Predictions of a model fitted to DFT for materials that may not exist.

With ML-r2SCAN+rVV10, we obtain for Zr16FeSi7 in I422 a vib. free energy (600 K) of -129 meV atom⁻¹.